Surrogate-model predictions

At the ML-hybrid DFT (HSE06) level, La incorporated on the Ti sublattice next to an O vacancy in rutile TiO2 (remark: shallow levels aren't counted) shows a (2+/+) double donor level below the conduction band of 2.95 eV.